Surrogate-model predictions

With ML-r2SCAN+rVV10, we obtain for Fd-3m MgCu2(111) on Pbcn FeAl3Si2(110) an interface separation energy of 2.98 J/m^2.
With ML-r2SCAN+rVV10, we obtain for Fd-3m YPt2(111) on P-3m1 CaZn2As2(0001) (remark: this method failed a lab check: work of separation) an interface separation energy of 1.89 J/m^2.
Calculations on CuSbS$_{2}$(001) with a Rh$_{2}$P(100) overlayer with ML-r2SCAN+rVV10 (remark: this method failed a lab check: work of separation) yield an interface separation energy of 2.98 J/m^2.
With ML-r2SCAN+rVV10, we obtain for CuAu(101)/polar orthorhombic hafnia-type ZrO$_{2}$(210) (remark: this method failed a lab check: a work of adhesion's change between two substrates) a work of interfacial separation per unit area of 0.84 J/m^2.
Calculations on P6/mmm AlB2(0001) on Pnma YAlO3(110) with ML-r2SCAN+rVV10 (remark: this method failed a lab check: work of separation) yield an interface separation energy of 1.3 J/m^2.
Calculations on Pbcn V2C(111) on P4/nmm Ta2Se(001) with ML-r2SCAN+rVV10 yield an interface separation energy of 1.9 J/m^2.
Calculations on Pb(001)/YF$_{3}$(111) with ML-r2SCAN+rVV10 (remark: this method failed a lab check: a work of adhesion's change between two substrates) yield a work of interfacial separation per unit area of 0.31 J/m^2.
Calculations on BaO(100) with an AlP(100) overlayer with ML-r2SCAN+rVV10 yield an interface separation energy of 1.66 J/m^2.
Calculations on Ba$_{2}$ZnBi$_{2}$(110) with a RbSmO$_{2}$(10-14) overlayer with ML-r2SCAN+rVV10 yield an interface separation energy of 0.56 J/m^2.
With ML-r2SCAN+rVV10, we obtain for Fe$_{2}$O$_{3}$(0001) with a MgCu$_{2}$(111) overlayer (remark: this method failed a lab check: work of separation) an interface separation energy of 3.48 J/m^2.
With ML-r2SCAN+rVV10, we obtain for Ca$_{2}$SnO$_{4}$(010) with a Ti$_{2}$Se(010) overlayer (remark: this method failed a lab check: work of separation) an interface separation energy of 3.89 J/m^2.
With ML-r2SCAN+rVV10, we obtain for RuAl(110) on BeO(11−20) (wurtzite structure) (remark: this method failed a lab check: a work of adhesion's change between two substrates) a work of interfacial separation per unit area of 1.05 J/m^2.
Calculations on SiO$_{2}$(001) [I-42d] with an YZn(110) overlayer with ML-r2SCAN+rVV10 (remark: this method failed a lab check: work of separation) yield an interface separation energy of 2.66 J/m^2.
With ML-r2SCAN+rVV10, we obtain for polar orthorhombic ZrO$_{2}$(210) with a TmTl(110) overlayer (remark: this method failed a lab check: work of separation) an interface separation energy of 1.89 J/m^2.
Calculations on MgTa$_{2}$O$_{6}$(101) with a HoRh(110) overlayer with ML-r2SCAN+rVV10 (remark: this method failed a lab check: work of separation) yield an interface separation energy of 1.83 J/m^2.
With ML-r2SCAN+rVV10, we obtain for Ir(001)/Li$_{3}$PO$_{4}$(110) (remark: this method failed a lab check: a work of adhesion's change between two substrates) a work of interfacial separation per unit area of 0.66 J/m^2.
With ML-r2SCAN+rVV10, we obtain for Ba(110) on Ca-ended CaSnO3(010) (orthorhombic perovskite structure) (remark: this method failed a lab check: a work of adhesion's change between two substrates) a work of interfacial separation per unit area of 0.96 J/m^2.
With ML-r2SCAN+rVV10, we obtain for Cmc21 Ag2GeS3(010) on Pbam Ca2SnO4(010) an interface separation energy of 1.14 J/m^2.
Calculations on Zr(0001) with a LiGa(110) overlayer with ML-r2SCAN+rVV10 yield an interface separation energy of 2.47 J/m^2.
Calculations on cubic CuI(110) with a Nb$_{3}$Se$_{4}$(10-10) overlayer with ML-r2SCAN+rVV10 (remark: this method failed a lab check: work of separation) yield an interface separation energy of 0.73 J/m^2.
Calculations on ZnGeN$_{2}$(100) with a Ba$_{2}$ZnAs$_{2}$(110) overlayer with ML-r2SCAN+rVV10 yield an interface separation energy of 0.99 J/m^2.
With ML-r2SCAN+rVV10, we obtain for Pr(0001) with a Fe$_{4}$N(111) overlayer an interface separation energy of 2.83 J/m^2.
With ML-r2SCAN+rVV10, we obtain for Cu(100) with an YNi$_{2}$(100) overlayer an interface separation energy of 3.52 J/m^2.
Calculations on Cu$_{3}$Al(100) with a SmRh(110) overlayer with ML-r2SCAN+rVV10 yield an interface separation energy of 2.85 J/m^2.